formula; functional; remark; effective gate work function φm,eff [eV]
crystalline Mo3ScN4 on amorphous HfO2; ML-DFT-r2SCAN; "a learned potential made the glass; this method failed a lab check"; 3.8
ReAl deposited on a-HfO2; ML-DFT-r2SCAN; "a learned potential made the glass; this method failed a lab check"; 3.7
Ta3V deposited on a-SiO2; ML-DFT-r2SCAN; "a learned potential made the glass; this method failed a lab check"; 4.0
largely disordered ScV on amorphous HfSiO4; ML-DFT-r2SCAN; "a learned potential made the glass; this method failed a lab check"; 3.7
TiLa deposited on a-SiO2; ML-DFT-r2SCAN; "a learned potential made the glass; this method failed a lab check"; 3.1
crystalline TcIr on amorphous ZrO2 with 7 O/nm² between them; ML-DFT-r2SCAN; "a learned potential made the glass; this method failed a lab check"; 5.5
crystalline MoAlC2 deposited on a-ZrO2, with 4.5 interfacial O atoms per nm²; ML-DFT-r2SCAN; "a learned potential made the glass; this method failed a lab check"; 3.9
Sr3Hf on amorphous ZrO2 with 2 O/nm² between them; ML-DFT-r2SCAN; "a learned potential made the glass; this method failed a lab check"; 3.5
crystalline RhW deposited on a-HfSiO4, with 7 interfacial O atoms per nm²; ML-DFT-r2SCAN; "a learned potential made the glass; this method failed a lab check"; 5.6
largely disordered TiTl deposited on a-ZrO2; ML-DFT-r2SCAN; "a learned potential made the glass; this method failed a lab check"; 3.7
Zr3Mo on amorphous HfO2 with 2 O/nm² between them; ML-DFT-r2SCAN; "a learned potential made the glass; this method failed a lab check"; 3.6
Sb3Mo deposited on a-ZrO2; ML-DFT-r2SCAN; "a learned potential made the glass; this method failed a lab check"; 4.6
WSi deposited on a-ZrO2; ML-DFT-r2SCAN; "a learned potential made the glass; this method failed a lab check"; 4.1
Zr3Y deposited on a-HfO2, with 4.5 interfacial O atoms per nm²; ML-DFT-r2SCAN; "a learned potential made the glass; this method failed a lab check"; 3.4
crystalline V3Hf deposited on a-HfSiO4, with 7 interfacial O atoms per nm²; ML-DFT-r2SCAN; "a learned potential made the glass; this method failed a lab check"; 4.0
Co3Au on amorphous ZrO2; ML-DFT-r2SCAN; "a learned potential made the glass; this method failed a lab check"; 4.5
Tl3Au on amorphous SiO2; ML-DFT-r2SCAN; "a learned potential made the glass; this method failed a lab check"; 3.7
largely disordered Ni3Zr deposited on a-ZrO2; ML-DFT-r2SCAN; "a learned potential made the glass; this method failed a lab check"; 3.8
crystalline Cu3Pd on amorphous Al2O3; ML-DFT-r2SCAN; "a learned potential made the glass; this method failed a lab check"; 4.8
CaSc deposited on a-ZrO2; ML-DFT-r2SCAN; "a learned potential made the glass; this method failed a lab check"; 3.5
largely disordered Ga3Nb deposited on a-ZrO2, with 4.5 interfacial O atoms per nm²; ML-DFT-r2SCAN; "a learned potential made the glass; this method failed a lab check"; 4.3
crystalline ReZr deposited on a-HfSiO4, with 4.5 interfacial O atoms per nm²; ML-DFT-r2SCAN; "a learned potential made the glass; this method failed a lab check"; 4.0
crystalline HfWC2 on amorphous ZrO2 with 4.5 O/nm² between them; ML-DFT-r2SCAN; "a learned potential made the glass; this method failed a lab check"; 3.7
AlTi3 on amorphous ZrO2 with 7 O/nm² between them; ML-DFT-r2SCAN; "a learned potential made the glass; this method failed a lab check"; 3.7
aluminum nitride deposited on a-ZrO2; ML-DFT-r2SCAN; "a learned potential made the glass; this method failed a lab check"; 3.7
Ti3Y deposited on a-Al2O3, with 4.5 interfacial O atoms per nm²; ML-DFT-r2SCAN; "a learned potential made the glass; this method failed a lab check"; 3.3
Au3La deposited on a-ZrO2, with 2 interfacial O atoms per nm²; ML-DFT-r2SCAN; "a learned potential made the glass; this method failed a lab check"; 4.0
largely disordered IrPb on amorphous SiO2; ML-DFT-r2SCAN; "a learned potential made the glass; this method failed a lab check"; 3.8
crystalline TaPtN2 on amorphous Al2O3 with 4.5 O/nm² between them; ML-DFT-r2SCAN; "a learned potential made the glass; this method failed a lab check"; 5.2
ZnAl deposited on a-ZrO2; ML-DFT-r2SCAN; "a learned potential made the glass; this method failed a lab check"; 3.7
W3Sn deposited on a-HfO2; ML-DFT-r2SCAN; "a learned potential made the glass; this method failed a lab check"; 4.2
crystalline HfTi on amorphous ZrO2 with 4.5 O/nm² between them; ML-DFT-r2SCAN; "a learned potential made the glass; this method failed a lab check"; 3.5